Values estimated by a neural network.

Calculations on non-crystalline Se₀.₆₇Te₀.₃Ge₀.₀₃ with ML-r²SCAN+rVV10 (remark: a learned potential made the glass) yield an E of 15 GPa.

With ML-r²SCAN+rVV10, we obtain for non-crystalline Ta₀.₅₃W₀.₂₇B₀.₁₃P₀.₀₇Ox (remark: a learned potential made the glass) an E of 60 GPa.

With ML-r²SCAN+rVV10, we obtain for non-crystalline Si₀.₇₅P₀.₁₅B₀.₁Ox (remark: a learned potential made the glass) an E of 58 GPa.

With ML-r²SCAN+rVV10, we obtain for non-crystalline Al₀.₄₆Te₀.₃₂Se₀.₂₂ (remark: a learned potential made the glass) an E of 37 GPa.

With ML-r²SCAN+rVV10, we obtain for non-crystalline Al₀.₃₉Hf₀.₃₃La₀.₂₅Zr₀.₀₃Ox (remark: a learned potential made the glass) an E of 119 GPa.

With ML-r²SCAN+rVV10, we obtain for non-crystalline Si₀.₆₄Se₀.₃₆ (remark: a learned potential made the glass) an E of 48 GPa.

Calculations on amorphous Co49B23Zr28 with ML-DFT (r2SCAN) (remark: a learned potential made the glass; the modulus is about 15% above a fully relaxed glass's) yield an E of 151 GPa.

With ML-r²SCAN+rVV10, we obtain for non-crystalline Pb₀.₆₃Zr₀.₃₇Ox (remark: a learned potential made the glass) an E of 46 GPa.

Calculations on non-crystalline Al₀.₇Hf₀.₂₂Zr₀.₀₈Ox with ML-r²SCAN+rVV10 (remark: a learned potential made the glass) yield an E of 155 GPa.

Calculations on amorphous Zr65Nb27Ba8 oxide with ML-r²SCAN+rVV10 (remark: a learned potential made the glass) yield an E of 109 GPa.

With ML-r²SCAN+rVV10, we obtain for glassy Te-As-Ge (29 at.% As and 22 at.% Ge, balance Te) (remark: a learned potential made the glass) an E of 23 GPa.

Calculations on non-crystalline Ag₀.₅₇Se₀.₄₃ with ML-r²SCAN+rVV10 (remark: a learned potential made the glass) yield an E of 37 GPa.

Calculations on a-Ca₀.₇Pd₀.₁₂Zr₀.₁₁La₀.₀₇ with ML-DFT (r2SCAN) (remark: a learned potential made the glass; the modulus is about 15% above a fully relaxed glass's) yield an E of 21 GPa.

Calculations on non-crystalline Ta₀.₄₈Mg₀.₂₄Ba₀.₁₈Ge₀.₁Ox with ML-r²SCAN+rVV10 (remark: a learned potential made the glass) yield an E of 82 GPa.

With ML-r²SCAN+rVV10, we obtain for non-crystalline Ta₀.₃₈Zr₀.₂₉Ba₀.₂₁Si₀.₁₂Ox (remark: a learned potential made the glass) an E of 79 GPa.

With ML-r²SCAN+rVV10, we obtain for amorphous Ge25As10Sb23Se42 (remark: a learned potential made the glass) an E of 26 GPa.

Calculations on non-crystalline Ta₀.₆₄Hf₀.₁₉Zr₀.₁₇Ox with ML-r²SCAN+rVV10 (remark: a learned potential made the glass) yield an E of 107 GPa.

With ML-r²SCAN+rVV10, we obtain for non-crystalline lanthanum silicon oxynitride (La₀.₅₃Si₀.₄₇O₀.₆₁₂N₀.₇₄₈) (remark: a learned potential made the glass) an E of 99 GPa.

With ML-r²SCAN+rVV10, we obtain for non-crystalline Zr₀.₅₄Si₀.₄Nb₀.₀₆Ox (remark: a learned potential made the glass) an E of 96 GPa.

Calculations on non-crystalline Al₀.₅Lu₀.₂₇Mg₀.₂₃Ox with ML-r²SCAN+rVV10 (remark: a learned potential made the glass) yield an E of 128 GPa.

With ML-r²SCAN+rVV10, we obtain for non-crystalline B₀.₆₂La₀.₃₃Si₀.₀₅Ox (remark: a learned potential made the glass) an E of 65 GPa.

With ML-r²SCAN+rVV10, we obtain for non-crystalline S₀.₄₉Ge₀.₃₄Si₀.₁₇ (remark: a learned potential made the glass) an E of 27 GPa.

Calculations on non-crystalline Se₀.₇₂As₀.₁₈Ge₀.₁ with ML-r²SCAN+rVV10 (remark: a learned potential made the glass) yield an E of 13 GPa.

With ML-r²SCAN+rVV10, we obtain for non-crystalline H₀.₃₈C₀.₃₄O₀.₁₅Si₀.₁₃ (2.290 g/cm3) (remark: a learned potential made the glass) an E of 129 GPa.

With ML-r²SCAN+rVV10, we obtain for amorphous Si43Ba31Ti26 oxide (remark: a learned potential made the glass) an E of 60 GPa.

With ML-r²SCAN+rVV10, we obtain for non-crystalline Ga₀.₄₃Zr₀.₃₈Zn₀.₁₉Ox (remark: a learned potential made the glass) an E of 117 GPa.

With ML-r²SCAN+rVV10, we obtain for non-crystalline Bi₀.₅₁La₀.₃₃Nb₀.₁₆Ox (remark: a learned potential made the glass) an E of 54 GPa.

With ML-r²SCAN+rVV10, we obtain for non-crystalline Ta₀.₉₈Y₀.₀₂Ox (remark: a learned potential made the glass) an E of 92 GPa.

Calculations on non-crystalline Ga₀.₈₄Zn₀.₁Si₀.₀₆Ox with ML-r²SCAN+rVV10 (remark: a learned potential made the glass) yield an E of 108 GPa.

Calculations on non-crystalline Si₀.₅₅Na₀.₃₅Ge₀.₁Ox with ML-r²SCAN+rVV10 (remark: a learned potential made the glass) yield an E of 52 GPa.

With ML-r²SCAN+rVV10, we obtain for amorphous Si57Ti24Fe19 oxide (remark: a learned potential made the glass) an E of 66 GPa.

With ML-r²SCAN+rVV10, we obtain for non-crystalline Zn₀.₅Zr₀.₄₄Ga₀.₀₆Ox (remark: a learned potential made the glass) an E of 114 GPa.